These calculated values have been blurred a little, so none is exact

| crystal | case | method | remark | result |
|---|---|---|---|---|
| monoclinic HfO2 | Y substituting for Hf and one H atom in an interstitial position on neighbouring sites | approximate HSE06 | - | binding energy (positive if they attract) (Y_Hf(-1) + H_i(-1) → Y_Hf–H_i(-2)) -0.45 eV |
| zinc-blende GaAs | Se on the As sublattice adjacent to one S atom in place of a host As atom | approximate HSE06 | the host may rearrange around S_As–Se_As(0) | reaction energy gain for S_As(+1) + Se_As(+1) + 2 e⁻ → S_As–Se_As(0) 0.47 eV |
| bixbyite In2O3 | 1NN complex of substitutional Mo on the In site with Zr at a site normally held by In | approximate HSE06 | - | energy gain upon Mo_In(+1) + Zr_In(+1) → Mo_In–Zr_In(+2) -0.48 eV |
| 4H-SiC | As on Si's site next to a vacancy of C | approximate HSE06 | - | pair binding energy (As_Si(+1) + v_C(+1) → As_Si–v_C(+2)) 0.7 eV |